Properties predicted by machine learning for materials that may not exist (not calculations).

Q: What does ML-r2SCAN+rVV10 give for the MoSi2(110)–ML TiS3 interface?
A: The ideal work of separation (unrelaxed) is 1.65 J m-2.